{"formula": "monoclinic Ti2Mn3Ga2", "sg": "C2/m, #12", "xc": "ML-r²SCAN", "resistivity–mean free path product along the best axis [×10⁻¹⁶ Ω m²]": 19.1}
{"formula": "tetragonal SrRhPdSi2", "sg": "I-4m2, #119", "xc": "ML-r²SCAN", "resistivity–mean free path product along the best axis [×10⁻¹⁶ Ω m²]": 11.2}
{"formula": "orthorhombic TiTa3Pt4", "sg": "Pmc2_1, #26", "xc": "ML-r²SCAN", "resistivity–mean free path product along the best axis [×10⁻¹⁶ Ω m²]": 10.3}
{"formula": "tetragonal ZrTa4Bi5", "sg": "P4/mmm, #123", "xc": "ML-r²SCAN", "resistivity–mean free path product along the best axis [×10⁻¹⁶ Ω m²]": 11.4}
{"formula": "Ti5PdSe5", "sg": "C2/m", "xc": "ML-r²SCAN", "resistivity–mean free path product along the best axis [×10⁻¹⁶ Ω m²]": 29.1}
{"formula": "monoclinic La2Y3Pt2Ga", "sg": "Cm, #8", "xc": "ML-r²SCAN", "resistivity–mean free path product along the best axis [×10⁻¹⁶ Ω m²]": 20.8}
{"formula": "tetragonal Ge5Zn2SiB2", "sg": "P4/mbm, #127", "xc": "ML-r²SCAN", "resistivity–mean free path product along the best axis [×10⁻¹⁶ Ω m²]": 16.6}
{"formula": "orthorhombic Ga20SiGe7", "sg": "Cmmm, #65", "xc": "ML-r²SCAN", "resistivity–mean free path product along the best axis [×10⁻¹⁶ Ω m²]": 14.2}
{"formula": "AuPb2", "sg": "C2/m", "xc": "ML-r²SCAN", "resistivity–mean free path product along the best axis [×10⁻¹⁶ Ω m²]": 12.1}
{"formula": "tetragonal Sn2Mo2Pd", "sg": "I4/m, #87", "xc": "ML-r²SCAN", "resistivity–mean free path product along the best axis [×10⁻¹⁶ Ω m²]": 18.2}
{"formula": "triclinic La3Y2In4Cu3Ru3", "sg": "P1, #1", "xc": "ML-r²SCAN", "resistivity–mean free path product along the best axis [×10⁻¹⁶ Ω m²]": 17.8}
{"formula": "monoclinic RhTi2Te6", "sg": "C2/m, #12", "xc": "ML-r²SCAN+rVV10", "resistivity–mean free path product along the best axis [×10⁻¹⁶ Ω m²]": 22.6}
{"formula": "hexagonal Y3Sr3Ag2In", "sg": "P-62m, #189", "xc": "ML-r²SCAN", "resistivity–mean free path product along the best axis [×10⁻¹⁶ Ω m²]": 19.7}
{"formula": "tetragonal In2CrBr4", "sg": "I4/mmm, #139", "xc": "ML-r²SCAN+U+rVV10", "resistivity–mean free path product along the best axis [×10⁻¹⁶ Ω m²]": 73}
{"formula": "V5Nb4Al", "sg": "P4/mmm", "xc": "ML-r²SCAN", "resistivity–mean free path product along the best axis [×10⁻¹⁶ Ω m²]": 8.6}
{"formula": "La3NiMg3Ge2", "sg": "P-62m", "xc": "ML-r²SCAN", "resistivity–mean free path product along the best axis [×10⁻¹⁶ Ω m²]": 28.2}